Properties predicted by machine learning (not calculations)

At the ML-r2SCAN+rVV10 level, BiAg₂GeO₅ (P1̄) shows an E_f of -1.02 eV per atom.